# Values estimated by a neural network for materials that may not exist

At the ML-PBEsol level, the (001) face of intermetallic LaNbSn2 [I4/mmm] shows a surface energy σ of 0.90 J m⁻².
At the ML-r²SCAN+rVV10 level, amorphous C52B37N11 at 2.801 g/cm³ (remark: a learned potential made the glass) shows an E_form of 0.22 eV/atom.
At the ML-r²SCAN with HSE06 band edges level, O on the S site in Co2Ge3S3 [R-3] (in the growth that favours it most) (remark: further charges may be stable) shows a defect formation energy at mid-gap of 1.40 eV.
According to an ML model of a dielectric-dependent hybrid + SOC, β-Al0.25In0.5Ga1.25O3/β-Ga0.75Al1.25O3, strained to β-Al0.75Ga1.25O3 (001) (remark: this method failed a lab check) has a conduction band offset E_c(second layer) − E_c(first layer) of 1.44 eV.